Surrogate-model predictions

[estimated HSE06] monoclinic ZrO2 in P21/c, nearest-neighbor pair of a W_Zr substitution and a Ta atom occupying a Zr site: binding energy (positive if they attract) (Ta_Zr(0) + W_Zr(-1) → Ta_Zr–W_Zr(-1)) = 0.15 eV
[ML-HSE06] 4H-SiC, one S atom in place of a host C atom as a nearest neighbour of interstitial Fe (remark: shallow levels aren't counted): +1/0 charge-state transition energy above the VBM = 2.56 eV
[surrogate HSE06] monoclinic HfO2 in P21/c, calcium replacing a hafnium atom paired with interstitial chromium (remark: shallow levels aren't counted): transition level above valence band (+2/+1) = 1.63 eV
[estimated HSE06] zircon (ZrSiO4), complex of indium on the zirconium site and oxygen in place of one silicon atom: binding energy (positive if they attract) (Fermi level at mid-gap) = 0.26 eV
[ML-predicted HSE06] zinc-blende GaSb, single W atom replacing Ga and Nb occupying one Ga site side by side (remark: shallow levels aren't counted): +1/0 level below the conduction band minimum = 0.26 eV
[ML-predicted HSE06] hexagonal GaN, indium atom occupying a gallium site next to strontium on the gallium site: binding energy (positive if they attract) (In_Ga(0) + Sr_Ga(+1) → In_Ga–Sr_Ga(+1)) = 0.01 eV
[surrogate HSE06] ZB GaAs, nearest-neighbour pair of Ti occupying one Ga site and Cu at a site normally held by Ga: binding energy (positive if they attract) (Cu_Ga(-1) + Ti_Ga(+1) → Cu_Ga–Ti_Ga(0)) = 0.38 eV
[ML-HSE06] 2H-AlN, complex of a single Ga atom replacing Al and an interstitial H atom at nearest-neighbour separation (remark: shallow levels aren't counted): thermodynamic charge transition level (+1/-1) from the valence band = 3.28 eV
[estimated r2SCAN] orthorhombic NiSi, In(Ni) diffusing via V(Ni): migration barrier = 2.61 eV
[ML-estimated HSE06] zinc-blende AlAs, mobile interstitial O, q = -2: diffusion barrier = 2.17 eV
[estimated HSE06] cubic diamond (C), nearest-neighbour configuration of a single Co interstitial and the Sn-on-C substitution: binding energy (positive if they attract) (Sn_C(0) + Co_i(-1) → Sn_C–Co_i(-1)) = 1.23 eV
[estimated HSE06] periclase (MgO), Cl on O's site next to interstitial Cu: neutral complex dissociation energy = 1.77 eV